{"formula": "4H-SiC with an a-Ta₀.₉Sr₀.₁O₂.₃₅ overlayer", "xc": "ML-r²SCAN with hybrid band edges", "remark": "a learned potential made the glass; this method failed a lab check", "electron tunneling barrier [eV]": 0.34}
{"formula": "SrGd₃Sc₂BiO₁₀", "sg": "Cm, no. 8", "xc": "ML-DFT-r2SCAN", "κL (avg., isotopically pure, 300 K, r2SCAN-BTE) [W/m·K]": 2.01}
{"formula": "Fm-3m Pt(111)/P2₁2₁2₁ BaGeO₃(001) interface", "xc": "ML-r²SCAN+rVV10", "remark": "this method failed a lab check", "work of separation [J/m2]": 0.98}
{"formula": "NaSbO3", "sg": "Fd-3m", "case": "interstitial Na", "xc": "ML-DFT-HSE06", "remark": "further charges may be stable", "donor level (+/0) above Ev [eV]": 3.47}
{"formula": "V-Ir-Mg compound VIrMg", "sg": "Cmcm, no. 63", "xc": "ML-DFT-r2SCAN", "estimated band-gap energy [eV]": 0.00}
{"formula": "potassium thorium molybdenum oxide K₄ThMo₄O₁₆", "sg": "I4₁/a, no. 88", "xc": "ML-DFT-r2SCAN", "static relative permittivity": 8.6}
{"formula": "F-43m AlAs(110) on Fm-3m RbF(100)", "xc": "ML-r²SCAN+rVV10", "remark": "this method failed a lab check", "work of separation [J/m2]": 0.28}
{"formula": "amorphous Pb70La30 oxide", "xc": "ML-r²SCAN with HSE06's shift", "remark": "a learned potential made the glass; this method failed a lab check", "estimated Tauc bandgap Eg [eV]": 2.59}